Surrogate-model predictions for materials that may not exist (not calculations)

ML-r2SCAN+U gives Sr3Al2Si3O12 (space group Ia-3d, #230) (remark: without LO-TO splitting) a top zone-centre optical mode of 966 cm-1.
ML-HSE06 gives Sr17InSn7Bi7 (space group Pm) an estimated E_g of 0.52 eV.
ML-HSE06 predicts that an arsenic-site vacancy in GaAs (gallium monoarsenide) (space group F-43m, #216) (remark: further charges may be stable) has a (0/-1) CTL above the VBM of 0.95 eV.
ML-r2SCAN+rVV10 with HSE06 band edges predicts that iodine substituting for tellurium in ScSiTe3 (space group P-31m, #162) (in the growth that favours it most) (remark: further charges may be stable) has a formation energy with the Fermi level at midgap of 0.86 eV.
ML-r2SCAN+rVV10 gives La6MnBi2 (space group P-62m, #189) a Drude plasma energy ħΩ_p of 1.56 eV.
ML-r2SCAN gives a (0 0 1) slab of Y5Pb3Ge (space group C2/m, #12) a specific surface energy of 1.00 J m-2.
ML-r2SCAN gives a film of crystalline Mo3WN4 on a-Al2O3 (remark: a learned potential made the glass) an unrelaxed W_ad of 1.68 J m-2.
ML-r2SCAN gives SrP2O6 (strontium metaphosphate) (space group C222, #21) (remark: without LO-TO splitting) a top zone-centre optical mode of 1270 cm-1.
ML-r2SCAN with HSE06 band edges gives a Hf2Ni contact to InGaP2(001) (remark: this method failed a lab check) an n-type SBH of 0.73 eV.
ML-r2SCAN predicts that a film of crystalline Ru3Ta on a-Al2O3 (remark: a learned potential made the glass; this method failed a lab check) has an effective gate work function φ_m,eff of 4.50 eV.
ML-r2SCAN gives a (0001) slab of Fe4ReIrRh3 (space group P3m1, #156) a specific surface energy of 2.13 J m-2.
ML-r2SCAN+rVV10 with HSE06 band edges gives RbCaF3(100)/BAs(100), lattice match 2 a valence-band offset (RbCaF3 minus BAs) of -3.62 eV.
ML-r2SCAN gives a (1 1 1) slab of Zr3Si (space group Pm-3m, #221) a work function φ of 3.98 eV.
ML-HSE06 predicts that interstitial rubidium in RbNaTe (space group P4/nmm, #129) (remark: further charges may be stable) has a (+1/0) CTL above the VBM of 2.82 eV.
ML-HSE06 predicts that Pt11Bi16I6 (space group P4212, #90) has an estimated E_g of 0.20 eV.
ML-r2SCAN gives amorphous Co11Fe78Ta11 (remark: a learned potential made the glass) a mass density (ρ) of 9.28 g/cm^3.